Estimated by a model fitted to DFT

When Pd(111) [Fm3̄m] grown on TaIrTe₄(001) [Pmn2₁] is calculated with ML-predicted r2SCAN+rVV10, the work of separation is 1.77 J m⁻².
We ran ML-predicted r2SCAN+rVV10 on TbZn(100) [Pm3̄m] grown on Pb(111) [Fm3̄m] and found that its work of separation is 1.98 J m⁻².
When Hf₃Ge₂(110) [P4/mbm] grown on V₂MoO₈(010) [Cmm2] is calculated with ML-predicted r2SCAN+rVV10 (remark: this method failed a lab check: work of separation), the work of separation is 3.42 J m⁻².
When Cu₃Sn(100) [Pmmn] grown on PdHg(110) [P4/mmm] is calculated with ML-predicted r2SCAN+rVV10, the work of separation is 1.9 J m⁻².
When Al(100) [Fm3̄m] grown on TmTl(110) [Pm3̄m] is calculated with ML-predicted r2SCAN+rVV10, the work of separation is 1.87 J m⁻².
When I4/mcm CoSn2(110) on Fm-3m NdTe(100) is calculated with ML-predicted r2SCAN+rVV10, the work of separation is 1.35 J m⁻².
When Nb₅Si₃(100) [I4/mcm] grown on TiSi₂(010) [Cmcm] is calculated with ML-predicted r2SCAN+rVV10, the work of separation is 4.63 J m⁻².
We ran ML-predicted r2SCAN+rVV10 on Hf(0001) [P6₃/mmc] grown on NbIr₃(100) [Pm3̄m] and found that its work of separation is 6.5 J m⁻².
When ThN(111) [Fm3̄m] grown on Ni₂In₃(0001) [P3̄m1] is calculated with ML-predicted r2SCAN+rVV10, the work of separation is 2.7 J m⁻².
When Cu(111) [Fm3̄m] grown on CaAg(001) [Cmcm] is calculated with ML-predicted r2SCAN+rVV10, the work of separation is 2.27 J m⁻².
When Nb₅Te₄(110) [I4/m] grown on Ni₃N(101̄1) [P6₃22] is calculated with ML-predicted r2SCAN+rVV10, the work of separation is 2.26 J m⁻².
When Ag₂SiO₃(010) [P2₁2₁2₁] grown on WS₂(0001) [P6₃/mmc] is calculated with ML-predicted r2SCAN+rVV10, the work of separation is 0.37 J m⁻².
We ran ML-predicted r2SCAN+rVV10 on TiRu(111) [Pm3̄m] grown on Pt(111) [Fm3̄m] and found that its work of separation is 5.3 J m⁻².
When Pd₂Si(101̄0) [P6̄2m] grown on HfZrO₄(101) [P1̄] [baddeleyite (-101)] is calculated with ML-predicted r2SCAN+rVV10 (remark: this method failed a lab check: work of separation), the work of separation is 1.74 J m⁻².
We ran ML-predicted r2SCAN+rVV10 on V₃B₄(110) [Immm] grown on MgI₂(0001) [P3̄m1] (remark: this method failed a lab check: work of separation) and found that its work of separation is 0.32 J m⁻².
We ran ML-predicted r2SCAN+rVV10 on Mo(111) [Im3̄m] grown on CsS(010) [Immm] (remark: this method failed a lab check: work of separation) and found that its work of separation is 1.41 J m⁻².
When MoSi₂(101) [I4/mmm] grown on Tc(101̄0) [P6₃/mmc] is calculated with ML-predicted r2SCAN+rVV10, the work of separation is 4.75 J m⁻².
When CaIr₂P₂(101̄0) [P3₂21] grown on CdTe(110) [F4̄3m] is calculated with ML-predicted r2SCAN+rVV10, the work of separation is 0.97 J m⁻².
We ran ML-predicted r2SCAN+rVV10 on Fm-3m Pt(111) on I41md TaAs(001) and found that its work of separation is 5.87 J m⁻².
When TiAlN₂(001) [P4/mmm] [rock salt (100)] grown on CoSi(100) [P2₁3] is calculated with ML-predicted r2SCAN+rVV10, the work of separation is 2.49 J m⁻².
When P63/mmc LiO(0001) on R-3 CrCl3(0001) is calculated with ML-predicted r2SCAN+rVV10, the work of separation is 0.38 J m⁻².
We ran ML-predicted r2SCAN+rVV10 on TaIrTe₄(001) [Pmn2₁] grown on Sm(0001) [P6₃/mmc] and found that its work of separation is 1.82 J m⁻².
We ran ML-predicted r2SCAN+rVV10 on YB₄(110) [P4/mbm] grown on Ni₃Sn₄(100) [C2/m] and found that its work of separation is 3.25 J m⁻².
We ran ML-predicted r2SCAN+rVV10 on CaSnO₃(011̄2) [R3̄] grown on GaP(110) [F4̄3m] and found that its work of separation is 1.23 J m⁻².